Estimated by a model fitted to DFT

R-3 SbI3(0001) on R-3 BaSnF6(11-20) by estimated r2SCAN+rVV10 → interface separation energy 0.2 J/m^2
R32 Ni3Se2(11-20) on P-6m2 ZrTe(10-11) by estimated r2SCAN+rVV10 → interface separation energy 3 J/m^2